Neural-network predictions for known or invented materials (not first-principles results)

- TiAlN₂(001) [P4/mmm] [rock salt (100)] deposited on SrO(100) [Fm-3m]: ML-r2SCAN+rVV10 with HSE06 band edges (remark: this method failed a lab check) electron barrier 0.2 eV
- YSi₂(11-20) [P6/mmm] deposited on BaWO₄(101) [I4₁/a]: ML-r2SCAN+rVV10 with HSE06 band edges (remark: this method failed a lab check) electron barrier 1.5 eV
- Ta₂N(10-10) [P-31m] deposited on CaO(100) [Fm-3m]: ML-r2SCAN+rVV10 with HSE06 band edges (remark: this method failed a lab check) electron barrier 1.2 eV
- C(0001) [P6₃/mmc] deposited on AlP(110) [F-43m]: ML-r2SCAN+rVV10 with HSE06 band edges (remark: this method failed a lab check) electron barrier 0.7 eV
- LaTe(100) [Fm-3m] deposited on Ba₅Nb₄O₁₅(0001) [P-3m1]: ML-r2SCAN+rVV10 with HSE06 band edges (remark: this method failed a lab check) electron barrier 0.4 eV
- LuRh₂(110) [Fd-3m] deposited on ZrO₂(001) [P4₂/nmc]: ML-r2SCAN+rVV10 with HSE06 band edges (remark: this method failed a lab check) electron barrier 1.3 eV
- Fm-3m Au(100) on R-3 CaPtF6(11-20): ML-r2SCAN+rVV10 with HSE06 band edges (remark: this method failed a lab check) electron barrier 0.9 eV
- CoAl(110) [Pm-3m] deposited on Sr₃SiO(100) [Pnma]: ML-r2SCAN+rVV10 with HSE06 band edges (remark: this method failed a lab check) electron barrier 0.8 eV
- ZrSi₂(001) [Cmcm] deposited on MgGeP₂(110) [I-42d]: ML-r2SCAN+rVV10 with HSE06 band edges (remark: this method failed a lab check) electron barrier 0.8 eV
- Pd₂Si(10-10) [P-62m] deposited on VFeSb(110) [F-43m]: ML-r2SCAN+rVV10 with HSE06 band edges (remark: this method failed a lab check) electron barrier 0.7 eV
- Ti₂AlC(0001) [P6₃/mmc] deposited on Ag₂SO₄(001) [Fddd]: ML-r2SCAN+rVV10 with HSE06 band edges (remark: this method failed a lab check) electron barrier 0.5 eV
- PdCoO₂(0001) [R-3m] deposited on PbTiO₃(100) [Pm-3m]: ML-r2SCAN+rVV10 with HSE06 band edges (remark: this method failed a lab check) electron barrier 0.5 eV
- R-3m Sb(0001) on Fd-3m ZnAl2S4(100): ML-r2SCAN+rVV10 with HSE06 band edges (remark: this method failed a lab check) electron barrier 0.7 eV
- TaB₂(0001) [P6/mmm] deposited on SrIn₂P₂(0001) [P6₃/mmc]: ML-r2SCAN+rVV10 with HSE06 band edges (remark: this method failed a lab check) electron barrier 1.0 eV
- AuSn₄(010) [Ccce] deposited on RbHgF₃(100) [Pm-3m]: ML-r2SCAN+rVV10 with HSE06 band edges (remark: this method failed a lab check) electron barrier 0.2 eV
- Fm-3m CoSi2(111) on Pnma Sr3SiO(010): ML-r2SCAN+rVV10 with HSE06 band edges (remark: this method failed a lab check) electron barrier 0.9 eV
- P6/mmm MgB2(10-11) on Cmc21 ZrGeTe4(010): ML-r2SCAN+rVV10 with HSE06 band edges (remark: this method failed a lab check) electron barrier 0.3 eV
- Ni₂Ge(101) [Pnma] deposited on InGaP₂(100) [P-4m2] [zincblende (110)]: ML-r2SCAN+rVV10 with HSE06 band edges (remark: this method failed a lab check) electron barrier 0.8 eV
- NdCd(100) [Pm-3m] deposited on Ba₂BiSbO₆(10-11) [R-3]: ML-r2SCAN+rVV10 with HSE06 band edges (remark: this method failed a lab check; 4f levels left out) electron barrier 0.2 eV
- Ni₃Sn₄(20-1) [C2/m] deposited on B₆As(10-11) [R-3m], lattice match 2: ML-r2SCAN+rVV10 with HSE06 band edges (remark: this method failed a lab check) electron barrier 1.7 eV
- ZrTe₃(001) [P2₁/m] deposited on La₂O₂Se(0001) [P-3m1]: ML-r2SCAN+rVV10 with HSE06 band edges (remark: this method failed a lab check) electron barrier 3.1 eV
- Pmmn Cu3Sn(001) on I-4 InPS4(100): ML-r2SCAN+rVV10 with HSE06 band edges (remark: this method failed a lab check) electron barrier 1.7 eV
- MoP(10-10) [P-6m2] deposited on BaTiF₆(11-20) [R-3m]: ML-r2SCAN+rVV10 with HSE06 band edges (remark: this method failed a lab check) electron barrier 1.4 eV
- P-6m2 NbN(10-10) on P42/mnm NiF2(110): ML-r2SCAN+rVV10 with HSE06 band edges (remark: this method failed a lab check) electron barrier 3.1 eV
- TiN(100) [Fm-3m] deposited on ZnGa₂O₄(111) [Fd-3m]: ML-r2SCAN+rVV10 with HSE06 band edges (remark: this method failed a lab check) electron barrier 0.3 eV
- P63/mmc NbSe2(0001) on Fm-3m CaO(100), fit 2: ML-r2SCAN+rVV10 with HSE06 band edges (remark: this method failed a lab check) electron barrier 4.5 eV
- NbN(10-10) [P-6m2] deposited on Si₂N₂O(110) [Cmc2₁]: ML-r2SCAN+rVV10 with HSE06 band edges (remark: this method failed a lab check) electron barrier 4.6 eV
- ZrN(100) [Fm-3m] deposited on BiVO₄(010) [C2/c]: ML-r2SCAN+rVV10 with HSE06 band edges (remark: this method failed a lab check) electron barrier 0.2 eV
- Cu₆Sn₅(001) [C2/c] deposited on Si₂CN₄(100) [Aea2]: ML-r2SCAN+rVV10 with HSE06 band edges (remark: this method failed a lab check) electron barrier 3.4 eV
- LiZn(100) [Fd-3m] deposited on InPO₄(001) [Cmcm]: ML-r2SCAN+rVV10 with HSE06 band edges (remark: this method failed a lab check) electron barrier 1.1 eV
- LaSn₃(110) [Pm-3m] deposited on MgO(100) [Fm-3m]: ML-r2SCAN+rVV10 with HSE06 band edges (remark: this method failed a lab check) electron barrier 2.7 eV
- Fm-3m Ag(111) on Pnma BiCuS2(100): ML-r2SCAN+rVV10 with HSE06 band edges (remark: this method failed a lab check) electron barrier 0.3 eV